Learned estimates of DFT results for real and hypothetical materials (not first-principles results):

[ML-r2SCAN meta-GGA] Y₅Sr₈I (I-4, tetragonal): bulk modulus B_0 = 19 GPa
[ML-r2SCAN+rVV10] Hf₂₇.₉Sc₆.₆Zr₂.₂O₄₉.₃N₁₃.₉ glass (remark: a learned potential made the glass): ΔE_f = -3.3 eV atom⁻¹